Machine-learning estimates, not calculations

Crystal; Method; Remark; Work of separation (WoS) [J m-2]
R-3m PdCoO2(0001) on R-3m KErTe2(10-14); estimated r²SCAN+rVV10; this method failed a lab check: work of separation; 2.26
orthorhombic Ti3B4 (001)/trigonal Si3N4 (10-10) interface; estimated r²SCAN+rVV10; this method failed a lab check: work of separation; 3.29